Surrogate-model predictions for real and hypothetical materials:

Task: estimate the ML-r2SCAN result for K2Au2NpO6 in #12.
Answer: conduction-band effective mass 3.2 m_0